Estimates, from a fitted model

# ML-estimated atomic volume [Å³]; ML-estimated bulk modulus [GPa]; ML-estimated thermal conductivity [W/mK]; ML-estimated melting temperature T_m [kelvin]
K2CoH12Se2O14, 11.1 26.1 1.2 591
HgH3C5I2Cl2O, 19.2 9.7 1.2 485
Cs3TeC5Se5N5O2 (Pnma), 26 11.4 0.9 537
LiH3C3Nb3ClO3, 12.1 56 5.4 1132
TlCrBr3, 29 19.6 0.57 806
NaAl2AgS4, 22 49.0 1.2 1220
NaH9Ir2C5O12, 10.9 21.9 1.5 553
SrPSi2Se7, 26 30.6 0.8 1045